Surrogate-model predictions

According to ML-estimated r2SCAN, mobile interstitial Cr in the +2 charge state in SiC (space group F-43m) (3C) has a kinetic barrier to long-range diffusion of 2.82 eV. According to estimated HSE06, the In_Ga-Be_i complex in zinc-blende GaAs has a Fermi-level-dependent binding energy at the conduction band's bottom of 0.1 eV. According to ML-estimated HSE06, the 1NN complex of Li on the Ga sublattice with one F atom in place of a host P atom in zinc-blende GaP (space group F-43m) has a complex binding energy with E_F at mid-gap of 2.49 eV. According to ML-estimated HSE06, the Be_In-Be_In pair in cubic In2O3 has a pair binding energy at total charge +2 of 1.02 eV. According to ML-r2SCAN, C_Be–V_Be pair in charge state 0 in BeO (space group P63mc) (wurtzite) has a kinetic barrier to long-range diffusion of 2.56 eV. According to ML-estimated HSE06, an interstitial Ga atom and the V_O defect on neighbouring sites in crystalline InGaZnO4, with Ga and Zn ordered in rows (remark: shallow levels aren't counted) has a +5/+3 level relative to the VBM of 1.12 eV. At the surrogate r2SCAN level, H_Ta with a neighbouring V_Ta in TaC (space group Fm-3m) (rock-salt) shows a migration barrier of 3.41 eV. At the ML-predicted HSE06 level, the Mg-on-Si substitution and a single Fe interstitial side by side in α-quartz SiO2 shows a binding energy for Mg_Si(-2) + Fe_i(0) → Mg_Si–Fe_i(-2) of 0.53 eV. According to ML-HSE06, the 1NN complex of substitutional P on the Al site with Be occupying one Al site in corundum (Al2O3) has a binding energy (positive if they attract) (Be_Al(0) + P_Al(+2) → Be_Al–P_Al(+2)) of 0.5 eV. At the surrogate HSE06 level, substitutional Se on the O sublattice diffusing with a O vacancy [+2] in bixbyite Sc2O3 shows a migration barrier of 2.12 eV. At the estimated HSE06 level, one O atom in an interstitial position in the first coordination shell of an extra Ni atom between lattice sites in monoclinic HfO2 shows an equilibrium binding energy at mid-gap of 1.01 eV. At the ML-HSE06 level, a vacancy on the N site beside a P_Ga substitution in wurtzite GaN shows a binding energy (positive if they attract) (P_Ga(0) + v_N(+1) → P_Ga–v_N(+1)) of 1.86 eV. At the estimated HSE06 level, a complex of a B atom occupying a Si site and Lu replacing a Si atom in Si2N2O (space group Cmc21) shows a neutral complex dissociation energy of 1.3 eV. According to ML-estimated DFT-HSE06, a pair made of a vanadium interstitial defect and a C interstitial defect in diamond cubic Si has a complex binding energy for C_i^0 + vanadium_i^+1 → (C_i-vanadium_i)^+1 (energy cost of separating the pair) of 2.08 eV. According to ML-predicted HSE06, B substituting for Ga directly beside one C atom in place of a host O atom in β-Ga2O3 (remark: shallow levels aren't counted) has a location of ε(0/-1) above the valence band edge of 3.86 eV. At the surrogate HSE06 level, a P_N substitution next to a Cl interstitial in wurtzite AlN (space group P63mc) shows a binding energy (positive if they attract) (P_N(+2) + Cl_i(+1) → P_N–Cl_i(+3)) of 0.25 eV.